Surrogate-model predictions

| formula | functional | work of separation [J/m²] |
|---|---|---|
| Cmcm YGe(111) on Pnma PtSi(011) | ML-r2SCAN+rVV10 | 2.06 |